Estimates from a network trained on simulations (not calculations)

(101) PPrS$_4$ surface (I4$_1$/acd, No. 142); ML-r2SCAN+rVV10; specific surface energy: 0.40 J m-2
InSb/InAs interface grown on AlSb(001); ML-HSE06 with spin–orbit coupling (remark: this method failed a lab check); conduction band offset E$_c$(InAs) − E$_c$(InSb): -0.75 eV
Ce$_3$IrNb$_6$Pd$_3$Sn$_4$ (Pnma, No. 62); ML-r²SCAN; ħω_p: 1.70 eV
GeSe$_2$ (I$\bar{4}$2d, No. 122), As substituting for Se (As$_\text{Se}$); ML-r2SCAN+rVV10 with HSE06 band edges (remark: further charges may be stable); trap level E$_t$ − E$_v$ (0/1-): 1.26 eV
BiN$_3$Sc$_3$Zr (Pm$\bar{3}$m, No. 221), V$_\text{N}$ migration, path: the easiest; ML-r2SCAN on a learned potential's paths; E$_m$: 2.75 eV
Zr2BeInN (R-3m); ML-r²SCAN; room-temperature resistivity: 24.4 micro-ohm cm
AuAl2 on Ga2AsSb(001); ML-r²SCAN; interfacial energy: 0.77 J m-2
NiAl deposited on ZnO(10$\bar{1}$0); ML-r2SCAN with HSE06 band edges (remark: this method failed a lab check); electron barrier height: -0.21 eV
AgBr$_2$Cs (Cmcm, No. 63); ML-r²SCAN; estimated band gap: 2.53 eV
NiTe$_2$(0001) (P$\bar{3}$m1) deposited on SnO(001) (P4/nmm); ML-r2SCAN+rVV10 (remark: this method failed a lab check); work of separation: 0.38 J m-2
CdGeP$_2$ (I$\bar{4}$2d, No. 122), C substituting for P (C$_\text{P}$); ML-r2SCAN with HSE06 band edges (remark: further charges may be stable); trap level E$_t$ − E$_v$ (0/1-): 0.02 eV
(10$\bar{1}$1) Rh$_3$Sb$_5$Zn$_2$Zr$_5$ surface (P$\bar{3}$1c, No. 163); ML-r²SCAN; vacuum work function: 4.00 eV
crystalline Au$_3$TiN$_4$/HfO$_2$ gate stack; ML-r²SCAN (remark: a learned potential made the glass; this method failed a lab check); effective work function of the metal on the dielectric: 4.44 eV
Al$_2$CuLaZn (Imm2, No. 44); ML-r²SCAN; bulk modulus B: 84 GPa
BaHo$_2$S$_4$ (Pnma, No. 62); ML-r²SCAN; electron effective mass m*: 0.50 m₀
Cl (P6$_3$/mmc, No. 194); ML-r2SCAN+rVV10; electron effective mass m*: 1.75 m₀
SrCd2Te2O7 (C2); ML-GW (G0W0@r2SCAN); estimated band gap: 4.66 eV
BaO$_{10}$Sc$_2$Si$_3$ (P2$_1$/m, No. 11), K substituting for Ba (K$_\text{Ba}$); ML-r2SCAN with HSE06 band edges (remark: further charges may be stable); trap level E$_t$ − E$_v$ (1+/0): 0.43 eV
KCl(H$_2$O)$_2$ homobilayer; ML-r2SCAN+rVV10 (remark: this method failed a lab check); work of separation: 0.465 J m-2
amorphous Y34Al32Si27Ti7 oxide; an ML model of a learned potential; mass density (ρ): 3.63 g/cm^3
Ru3Pb on amorphous ZrO2; ML-r²SCAN (remark: a learned potential made the glass); work of adhesion W$_{ad}$ for rigid separation: 0.36 J m-2
SrHf$_x$Sn$_{1-x}$O$_3$ (x = 0.25)/Sr$_x$Pb$_{1-x}$TiO$_3$ (x = 0.5) interface grown on Ca$_{0.5}$Pb$_{0.5}$Zr$_{0.5}$Hf$_{0.5}$O$_3$(001); an ML model of a dielectric-dependent hybrid with spin–orbit coupling (remark: this method failed a lab check); conduction band offset E$_c$(Sr$_{0.5}$Pb$_{0.5}$TiO$_3$) − E$_c$(SrHf$_{0.25}$Sn$_{0.75}$O$_3$): -1.18 eV
SrSn$_x$Ti$_{1-x}$O$_3$ (x = 0.25)/KTa$_x$Nb$_{1-x}$O$_3$ (x = 0.75) interface grown on SrHf$_{0.5}$Ti$_{0.5}$O$_3$(001); an ML model of a dielectric-dependent hybrid with spin–orbit coupling (remark: this method failed a lab check); conduction band offset E$_c$(KTa$_{0.75}$Nb$_{0.25}$O$_3$) − E$_c$(SrSn$_{0.25}$Ti$_{0.75}$O$_3$): -0.29 eV
AgO$_5$TiV (P2$_1$2$_1$2$_1$, No. 19); ML-r²SCAN (remark: without LO-TO splitting); maximum zone-center phonon frequency (no LO-TO splitting): 962 cm^-1
a-Si$_{14.1}$La$_{10.3}$Ti$_{6.2}$Ta$_{3.8}$O$_{65.6}$; an ML model of a learned potential; mass density (ρ): 4.57 g/cm^3
amorphous germanium-arsenic-selenium (17 at.% Ge, 22 at.% As and 61 at.% Se); ML-HSE06 (remark: a learned potential made the glass); estimated bandgap energy with band tails omitted: 2.30 eV
IrNi (P6/m), (20-21) surface; ML-r²SCAN; specific surface energy: 2.49 J m-2
Al(100) (Fm$\bar{3}$m) deposited on Ni$_2$Si(001) (Pnma), coincidence cell 4; ML-r2SCAN+rVV10 (remark: this method failed a lab check); work of separation: 3.43 J m-2
V$_3$Si deposited on CdSe(000$\bar{1}$); ML-r²SCAN; interfacial energy: 0.60 J m-2
Ag$_2$CaSe$_2$SiTe$_2$ (I$\bar{4}$2m, No. 121); ML-r²SCAN; modulus of rigidity (G): 7.6 GPa
Sr2YMg2 (P4/mbm); ML-r²SCAN; ΔE$_f$: 0.04 eV atom⁻¹
Ca2As2O7 (C2/m); an ML model of an optimally tuned hybrid with spin-orbit coupling; estimated band gap: 7.48 eV